1. Mg2Si2PdPt2 (space group P1), (1-12) surface: ML-r2SCAN work function 4.35 eV
2. AlB6V2 (21-31) (space group P6/mmm): ML-r2SCAN surface energy 2.19 J/m2
3. ordered Hg0.25Cd0.75Te (space group P-43m), Pm dopant on a Hg site, in the growth that favours it most: ML-r2SCAN+rVV10 with HSE06 band edges (remark: further charges may be stable) formation energy with Fermi level in mid gap 1.33 eV
4. C8H4F4N2O4 (space group C2/c): ML-r2SCAN+rVV10 hole mass 7.5 m_e
5. glassy Ni23Ti7Zr70: ML-r2SCAN (remark: a learned potential made the glass) density 6.81 g/cm³
6. ZnCo4S5 (space group I-4m2), O on S's site: ML-r2SCAN+rVV10 with HSE06 band edges (remark: further charges may be stable) transition level above valence band (0/-1) 2.37 eV
7. Al2O3(0001) (R-3c) grown on BaTiO3(100) (P4mm): ML-r2SCAN+rVV10 with HSE06 band edges valence offset (film less substrate) -0.64 eV
8. AlGaMgS4 (space group Pnma): ML-r2SCAN shear modulus 35.2 GPa
9. Ca4N2S (space group Cmcm): ML-HSE06 with spin-orbit coupling where it matters, averaged at 300 K, over all directions mean hole mass in HSE06 1.29 mₑ
10. Cr3MgSe4 (210) (space group Pm-3m): ML-r2SCAN adsorption energy of H by r2SCAN 0.08 eV
11. O6Sr3Ta (space group P2_1/c): ML-r2SCAN+rVV10 predicted band gap 0.00 eV
12. In0.6875Ga0.3125As0.5625P0.4375/AlAs0.3125Sb0.6875 on InP(001): ML-HSE06 with spin–orbit coupling (remark: this method failed a lab check) electron barrier from the first layer into the second 0.78 eV
13. Ge3Ru2 (space group Pbcn), As dopant on a Ge site, in the growth that favours it most: ML-r2SCAN with HSE06 band edges (remark: further charges may be stable) formation energy with Fermi level in mid gap 0.47 eV
14. ordered CdSe0.5S0.5 (space group P3m1), Li dopant on a Cd site: ML-HSE06 (remark: further charges may be stable) transition level above valence band (+1/0) 0.04 eV
15. La5N6Si2 (111) (space group C2/m): ML-r2SCAN work function 2.23 eV
16. AsCoHf2 (space group Pca2_1): ML-r2SCAN formation energy -0.72 eV/atom